Learned estimates of DFT results for known or invented materials (not simulated directly)

We ran ML-DFT-r2SCAN on Ge2 Pd7 Te1 (space group #139) and found that its maximum plasma energy ħω_p is 4.77 eV.
When As2 Co2 Y1 (space group #139) is calculated with ML-DFT-r2SCAN, the F_vib(200 K) is 13.2 meV atom⁻¹.
When Cu1 Dy2 Er1 S7 Si1 (space group #173) is calculated with ML-DFT-r2SCAN, the effective electron mass in the c direction is 0.67 m₀.
We ran ML-DFT-r2SCAN on Ga1 Pt1 (space group #51) and found that its worst-axis ρ0λ is 20.8 ×10⁻¹⁶ Ω m².
When Ag3 Ni7 Rh1 Y1 (space group #160) is calculated with ML-DFT-r2SCAN, the product of resistivity and electron mean free path along the most favourable axis is 13.0 ×10⁻¹⁶ Ω m².
When Cl1 F1 Ir1 O7 Pb2 Se2 (space group #4) is calculated with ML-DFT-r2SCAN, the maximum longitudinal piezoelectric modulus e is 1.05 C m⁻².
When Br3 H4 N1 Zn1 (space group #15) is calculated with ML-DFT-r2SCAN, the Poisson ratio (ν) is 0.312.
We ran ML-DFT-r2SCAN on Ga1 O4 Ru1 (space group #14) (at a temperature of 300 K) and found that its lattice thermal conductivity at a grain size of 100 nm is 9.8 W/m·K.
When Al1 C2 K1 O6 (space group #148) is calculated with ML-r2SCAN shifted to the HSE06 gap, the ordinary refractive index at 589 nm is 1.65.
When Ag1 Ga3 La2 Y2 (space group #156) is calculated with ML-DFT-r2SCAN, the modulus of elasticity in tension is 76 GPa.
We ran ML-r2SCAN+rVV10 on Cu1 Sb1 (space group #51) and found that its second-order elastic constant C33 is 87 GPa.
We ran ML-r2SCAN+U on Ba2 Na1 O6 Y1 (space group #225) and found that its band gap pressure coefficient is 16 meV/GPa.
When CdAl4As4Te (space group I-4) is calculated with ML-DFT-r2SCAN, the magnetization M is 0.000 μ_B/atom.
We ran ML-DFT-r2SCAN on Al1 Au3 Sc2 Sn4 (space group #121) and found that its formation energy E_f calculated with spin–orbit coupling (SOC) is -0.41 eV per atom.
We ran ML-r2SCAN with spin–orbit coupling on Al1 Ge1 Te1 (space group #166) and found that its coefficient α of the linear-in-k spin splitting in the conduction band is 0.0000 eV Å.
We ran ML-r2SCAN+rVV10 on Ca2TiTe4 (space group Pcca) and found that its second-order elastic constant C33 is 51 GPa.